A fitted model's guesses for known or invented materials (not calculations):

When PbCu4Au3O12 (Im-3) is calculated with ML-DFT-r2SCAN, the cohesion energy is 3.7 eV per atom.
We ran ML-r2SCAN+rVV10 on Cs2Cu3InTe4 (Ibam) and found that its cohesion energy is 3.2 eV per atom.